Estimated by a model fitted to DFT

According to estimated r2SCAN+rVV10, CsCl-type TiRe(100) on an anti-ThCr2Si2-type Gd₂BiO₂(103) substrate has a work per unit area to separate the interface into two free surfaces of 2.7 J/m². According to estimated r2SCAN+rVV10, I4/mmm MoSi2(101) on Fddd Sc2Te3(001) (remark: this method failed a lab check: work of separation) has a work per unit area to separate the interface into two free surfaces of 1 J/m². At the estimated r2SCAN+rVV10 level, orthorhombic NiGe(101) on a tetragonal TiGa₃(112) substrate shows a work per unit area to separate the interface into two free surfaces of 2.7 J/m². At the estimated r2SCAN+rVV10 level, cubic CoSi₂(111) on a tetragonal Fe₂B(101) substrate shows a work per unit area to separate the interface into two free surfaces of 4 J/m². According to estimated r2SCAN+rVV10, cubic Co₂MnSi(110) on a tetragonal Sr₃Ti₂O₇(001) substrate (remark: this method failed a lab check: work of separation) has a work per unit area to separate the interface into two free surfaces of 0.9 J/m². At the estimated r2SCAN+rVV10 level, α-GaF₃(10-14) on an orthorhombic ThS₂(011) substrate shows a work per unit area to separate the interface into two free surfaces of 1.6 J/m². According to estimated r2SCAN+rVV10, tetragonal HfSiS(001) on an orthorhombic PdSi(011) substrate has a work per unit area to separate the interface into two free surfaces of 0.7 J/m². According to estimated r2SCAN+rVV10, ε-ZnO₂H₂(101) on a ferroelectric orthorhombic HfO₂(100) substrate has a work per unit area to separate the interface into two free surfaces of 1.4 J/m². According to estimated r2SCAN+rVV10, trigonal Ti₃O(0001) on an orthorhombic CuSe₂(101) substrate has a work per unit area to separate the interface into two free surfaces of 4.4 J/m². At the estimated r2SCAN+rVV10 level, NaCl-type TmN(100) on a cubic AgCl(100) substrate shows a work per unit area to separate the interface into two free surfaces of 0.9 J/m². At the estimated r2SCAN+rVV10 level, body-centered cubic Nb(110) on a B32 LiGa(111) substrate shows a work per unit area to separate the interface into two free surfaces of 2.1 J/m². At the estimated r2SCAN+rVV10 level, hexagonal PtSn(10-10) on a cubic CdS(100) substrate (remark: this method failed a lab check: work of separation) shows a work per unit area to separate the interface into two free surfaces of 1.1 J/m². At the estimated r2SCAN+rVV10 level, hexagonal MoN(10-10) on an orthorhombic Bi₂GeO₅(100) substrate (remark: this method failed a lab check: work of separation) shows a work per unit area to separate the interface into two free surfaces of 1.6 J/m². According to estimated r2SCAN+rVV10, rhombohedral MoB₂(10-11) on a tetragonal NaMgAs(101) substrate (remark: this method failed a lab check: work of separation) has a work per unit area to separate the interface into two free surfaces of 1.5 J/m². According to estimated r2SCAN+rVV10, cubic Nb₃Pt(110) on a rhombohedral Ni₃S₂(01-12) substrate has a work per unit area to separate the interface into two free surfaces of 4.4 J/m². At the estimated r2SCAN+rVV10 level, body-centered cubic Li(100) on an orthorhombic YGe(111) substrate shows a work per unit area to separate the interface into two free surfaces of 1.3 J/m².